Properties predicted by machine learning for materials that may not exist.

Ba8Al8Se21 in #1
functional: ML-HSE06
predicted band gap E_g: 3.0 eV

FrSrF3 in #2
functional: ML-r²SCAN
static dielectric constant κ: 9

Ca3Ni8Ga in #160
functional: ML-r²SCAN
Drude plasma frequency: 2.7 eV

Sc5Si3 on Si(111), with segregated Mo
functional: ML-r²SCAN
interfacial energy γ: 0.5 J/m^2

a-SiO2/(Al,V)O_x/a-HfO2 (Al:V = 50:50 in the interlayer)
functional: ML-r²SCAN
remark: a learned potential made the glass; this method failed a lab check; the HfO2 is largely crystalline
gate threshold voltage shift: 0.03 V

BaCeIr2O6 in #4
functional: ML-r²SCAN+U
hole effective mass m_p*: 4 m_e

zinc in #225, isolated Ti solute atom
functional: ML-r²SCAN
solution enthalpy referenced to the pure solute element: -0.4 eV

CaLaP2Rh4 in Cmcm
functional: ML-r²SCAN
Drude plasma frequency: 2.7 eV